{"compound": "monoclinic EuGeP2O8", "space_group": "C2/m", "system": "P interstitial, in the growth that favours it most", "method": "ML-r2SCAN with HSE06 band edges", "remark": "further charges may be stable", "formation energy with Fermi level in mid gap [eV]": 5.48}
{"compound": "tetragonal Ge2BSb(116) surface", "space_group": "I-42d", "method": "ML-r²SCAN", "surface energy [J/m²]": 0.97}